| Formula | Theory | Interfacial energy [J/m²] |
|---|---|---|
| Dy on AlAs(001) | ML-r²SCAN | -2.27 |
| Ti₂Pd₃ deposited on InGaP₂(001) | ML-r²SCAN | -0.02 |
| NiSb₂ deposited on O-terminated diamond(001) | ML-r²SCAN | -1.11 |
| EuSi₂ deposited on GaN(0001̄) | ML-r²SCAN | 0.65 |
| RhSb on AlGaN2(000-1) | ML-r²SCAN | 2.28 |
| TiPdGe on GaAs(110) | ML-r²SCAN | 0.84 |
| ErBi on BeTe(110) | ML-r²SCAN | -0.19 |
| RhGe on Ga2AsP(110) | ML-r²SCAN | 0.91 |
| HfRh₃ deposited on AlSb(110) | ML-r²SCAN | 0.10 |
| ScIn3 on InGaP2(001) | ML-r²SCAN | 0.16 |
| HfSi2 on BP(110) | ML-r²SCAN | 1.31 |
| Rh₃Se₈ deposited on β-Ga₂O₃(2̄01) | ML-r²SCAN | 1.48 |
| Co₂Si deposited on AlGaN₂(0001) | ML-r²SCAN | 2.23 |
| Hf₃Si₂ deposited on InGaP₂(001) | ML-r²SCAN | 0.11 |
| WP₂ deposited on AlN(0001) | ML-r²SCAN | 2.44 |
| ScPd2Ga on AlGaN2(10-10) | ML-r²SCAN | 0.44 |